Surrogate-model predictions

crystal & space group & system & theory & remark & result \\
\hline
α-Al2O3 & - & La_Al-Li_Al pair & ML-HSE06 & - & binding energy for E_F pinned at the conduction band's bottom 0.29 eV \\
c-BN & - & Cu at a B site paired with a Fe atom occupying a B site & estimated HSE06 & shallow levels aren't counted & transition level above valence band (+1/0) 0.76 eV \\
wurtzite ZnO & - & B substituting for Zn immediately neighbouring Al at a site normally held by Zn & estimated HSE06 & - & binding energy associated with Al_Zn(+1) + B_Zn(+1) → Al_Zn–B_Zn(+2) -0.49 eV \\
diamond & - & F_C substitution next to Ge on the C site & estimated HSE06 & shallow levels aren't counted & distance of the +1/0 level below the conduction band 3.11 eV \\
HfZrO4 & Pc & one P atom in place of a host Zr atom next to the Be interstitial, an ordered alloy & ML-HSE06 & - & binding energy of the +1 complex 1.88 eV \\
bixbyite Sc2O3 & - & Be atom at an interstitial site next to interstitial Ni & estimated HSE06 & shallow levels aren't counted & ε(+2/0) − E_V 4.55 eV \\
alpha-quartz SiO2 & - & gallium substituting for silicon next to a scandium atom occupying a silicon site & ML-estimated HSE06 & - & binding energy associated with Ga_Si(-1) + Sc_Si(-1) → Ga_Si–Sc_Si(-2) -1.21 eV \\
wurtzite GaN & - & complex of substitutional Hf on the Ga sublattice and Mo in place of one Ga atom & surrogate HSE06 & - & binding energy at E_F = the conduction band's bottom 0.34 eV \\
TiO2 & P42/mnm & Fe migration by the interstitial mechanism, rutile, charge 0 & ML-predicted r2SCAN & - & migration barrier 0.63 eV \\
monoclinic ZrO2 & P21/c & interstitial C next to interstitial vanadium (V, which isn't a vacancy) & ML-predicted HSE06 hybrid DFT & - & association energy (C(i)′′ + vanadium(i)′ → (C(i)-vanadium(i))′′′, positive means attraction) 0.88 eV \\
hexagonal La2O3 & - & Be_La-W_La complex & ML-predicted HSE06 & - & binding energy (positive if they attract) (Be_La(-1) + W_La(+3) → Be_La–W_La(+2)) 1.1 eV \\
Co & P63/mmc & vacancy-mediated oxygen diffusion, hcp, on Co's site, paired with a vacancy of Co & ML-estimated r2SCAN & - & migration energy 0.9 eV \\